Surrogate-model predictions for known or invented materials (not calculations)

A (0 1 3̄)-oriented surface of As₂O₃ (P1̄) was studied in ML-r²SCAN+rVV10, where its surface energy γ equals 0.22 J m⁻². Within ML-r²SCAN+rVV10, a (1 1 1)-oriented surface of SnSi₂O₅ (P1̄) is found to have a surface energy γ of 0.76 J m⁻².